These calculated values have been blurred a little, so none is exact.

The upper bound on the migration barrier (in all three dimensions) obtained with approximate r²SCAN for beryllium diffusing interstitially in wurtzite GaN (doubly positive) is 1.74 eV.
With the approximate r²SCAN functional, the upper bound on the migration barrier (in all three dimensions) for Cd migration by the vacancy mechanism in BeO (P63mc, wurtzite, on Be's site, paired with a vacancy of Be, charge -2) works out to about 2.03 eV.
Within approximate r²SCAN, the upper bound on the migration barrier (within the (0 0 1) plane) for vacancy-assisted diffusion of substitutional aluminum on gallium sites in β-Ga₂O₃ (triply negative) (remark: r2SCAN's barrier changed by -0.31 eV from the smaller supercell to the larger, so it may not be converged in the cell's size) comes to about 2.7 eV.
If approximate r²SCAN is used for boron diffusing interstitially in β-Ga₂O₃ (triply positive), the resulting upper bound on the migration barrier (within the (2 0 -1) plane) is about 1.91 eV.
The upper bound on the migration barrier (in all three dimensions) that approximate r²SCAN assigns to H migration by the interstitial mechanism in Ru (P63/mmc, hcp) is 0.4 eV.
With approximate r²SCAN, the upper bound on the migration barrier (within the (0 1 0) plane) for fluorine diffusing interstitially in C54 TiSi₂ is about 0.49 eV.
For the upper bound on the migration barrier (in all three dimensions) of titanium diffusing interstitially in rhombohedral YOF (net charge +4) (remark: r2SCAN's barrier changed by +0.55 eV from the smaller supercell to the larger, so it may not be converged in the cell's size; In r2SCAN a form with the displaced host atom further from the guest, or the host further rearranged, lies up to 0.8 eV below the lowest compact form; In r2SCAN the search met a form with two or more host atoms on other elements' sites, 3.5 eV under the path's top; The r2SCAN search in 96 sites also met a path whose top is at only about 2.0 eV), approximate r²SCAN yields 5.39 eV.
[approximate r²SCAN] The upper bound on the migration barrier (in all three dimensions) for vacancy-assisted diffusion of substitutional niobium on hafnium sites in polar orthorhombic HfO₂ (triply negative) (remark: The r2SCAN search in the smaller supercell gave a path whose top lies 0.3 eV above this path's highest saddle in that same cell) is 4.44 eV.
Estimated upper bound on the migration barrier (in all three dimensions) for vacancy-assisted diffusion of substitutional niobium on hafnium sites in polar orthorhombic HfO₂ (triply negative) (remark: The r2SCAN search in the smaller supercell gave a path whose top lies 0.3 eV above this path's highest saddle in that same cell) (approximate r²SCAN): 4.20 eV.
The upper bound on the migration barrier (in all three dimensions) for vacancy-assisted diffusion of substitutional nitrogen on oxygen sites in polar orthorhombic HfO₂ (singly positive), according to approximate r²SCAN, is about 1.7 eV.
For vacancy-assisted diffusion of substitutional copper on titanium sites in hcp Ti, approximate r²SCAN gives the upper bound on the migration barrier (in all three dimensions) as 1.24 eV.
Note on W migration by the interstitial mechanism in HfZrO4 (Pc, ordered ferroelectric, charge +2): upper bound on the migration barrier (within the (0 1 0) plane) with approximate r²SCAN is 3.07 eV.
Method: approximate r²SCAN; property: upper bound on the migration barrier (within the (1 0 0) plane); structure: vacancy-assisted diffusion of substitutional tin on hafnium sites in monoclinic HfO₂ (net charge -4); value: about 2.85 eV.
Approximate r²SCAN predicts the upper bound on the migration barrier (in all three dimensions) for tantalum diffusing interstitially in zircon-type HfSiO₄ (doubly positive, unpaired electrons: 1) to be about 2.6 eV.
